Values estimated by a neural network for possibly hypothetical materials.

We ran ML-r2SCAN with HSE06 band edges on sodium on the calcium site in Ca2NF (calcium nitride fluoride) (Fd-3m) (remark: further charges may be stable) and found that its E(0/-) - E_VBM is 0.86 eV. When copper on the zinc site in rubidium zinc hydride (Rb2ZnH4) (Pnma) is calculated with ML-DD-RSH-CAM (remark: further charges may be stable), the E(0/-) - E_VBM is 4.11 eV. When antisite hafnium on the copper sublattice in SbCuHfSe3 (P212121) is calculated with ML-HSE06 (remark: further charges may be stable), the E(0/-) - E_VBM is 1.17 eV. When the niobium self-interstitial in LaNbO4 (lanthanum orthoniobate) (C2/c) is calculated with ML-DD-RSH-CAM (remark: further charges may be stable), the E(0/-) - E_VBM is 5.30 eV. We ran ML-r2SCAN+rVV10 with HSE06 band edges on O vacancy in MoOS (R3m) (remark: further charges may be stable) and found that its E(0/-) - E_VBM is 1.10 eV. When N vacancy in MgGa2GeN4 (I-42m) is calculated with ML-r2SCAN with HSE06 band edges (remark: further charges may be stable), the E(0/-) - E_VBM is 3.28 eV. We ran ML-r2SCAN with HSE06 band edges on Zr on Y's site in Y3Ga5O12 (Ia-3d) (remark: further charges may be stable) and found that its E(0/-) - E_VBM is 5.47 eV. We ran ML-DD-RSH-CAM on lithium on the cadmium site in cadmium gallium phosphide (Cd8GaP15) (P1) (remark: further charges may be stable) and found that its E(0/-) - E_VBM is 0.10 eV. We ran ML-DD-RSH-CAM on Na on As's site in Na2LiAs (P63/mmc) (remark: further charges may be stable) and found that its E(0/-) - E_VBM is 1.40 eV. We ran ML-HSE06 on potassium on the barium site in BaTaP2O8 (C2/m) (remark: further charges may be stable) and found that its E(0/-) - E_VBM is 0.57 eV. When antisite gallium on the nitrogen sublattice in barium gallium nitride (Ba3Ga2N4) (C2/c) is calculated with ML-HSE06 (remark: further charges may be stable), the E(0/-) - E_VBM is 1.51 eV. When magnesium on the lanthanum site in Ca4LaO(BO3)3 (LaCOB) (Cm) is calculated with ML-DD-RSH-CAM (remark: further charges may be stable), the E(0/-) - E_VBM is 2.37 eV. When nitrogen on the tellurium site in magnesium cadmium zinc telluride (MgCdZn2Te4) (I-42m) is calculated with ML-r2SCAN+rVV10 with HSE06 band edges (remark: further charges may be stable), the E(0/-) - E_VBM is 0.09 eV. When Li on Cd's site in MgCdSe2 (P3m1) is calculated with ML-r2SCAN+rVV10 with HSE06 band edges (remark: further charges may be stable), the E(0/-) - E_VBM is 0.46 eV. When Ag on Sb's site in Sb2(SO4)3 (P21/c) is calculated with ML-r2SCAN with HSE06 band edges (remark: further charges may be stable), the E(0/-) - E_VBM is 1.58 eV. When Ni vacancy in Ni2TeO3 (P21/c) is calculated with ML-HSE06 (remark: further charges may be stable), the E(0/-) - E_VBM is 0.44 eV. We ran ML-r2SCAN+rVV10 with HSE06 band edges on a silver-site vacancy in Ag4Cd3Ge2Te5S4 (P1) (remark: further charges may be stable) and found that its E(0/-) - E_VBM is 0.04 eV. We ran ML-HSE06 on hydrogen on the oxygen site in Na2Ti4O9 (sodium tetratitanate) (P21/m) (remark: further charges may be stable) and found that its E(0/-) - E_VBM is 4.46 eV. We ran ML-r2SCAN with HSE06 band edges on N on O's site in BaGa2Si2O8 (C2/c) (remark: further charges may be stable) and found that its E(0/-) - E_VBM is 3.18 eV. We ran ML-r2SCAN with HSE06 band edges on iron on the titanium site in TiSiO4 (titanium orthosilicate) (F-43m) (remark: further charges may be stable) and found that its E(0/-) - E_VBM is 2.98 eV. When zirconium on the yttrium site in lanthanum yttrium telluride (LaYTe3) (Cmcm) is calculated with ML-r2SCAN+rVV10 with HSE06 band edges (remark: further charges may be stable), the E(0/-) - E_VBM is 0.81 eV. When interstitial H in C (Fd-3m) is calculated with ML-HSE06 (remark: further charges may be stable), the E(0/-) - E_VBM is 3.51 eV. We ran ML-HSE06 on cobalt on the molybdenum site in tungsten molybdenum sulfide (WMoS8) (P1) (remark: further charges may be stable) and found that its E(0/-) - E_VBM is 0.70 eV. When the arsenic self-interstitial in Ga2PAs (P-4m2) is calculated with ML-HSE06 (remark: further charges may be stable), the E(0/-) - E_VBM is 1.06 eV.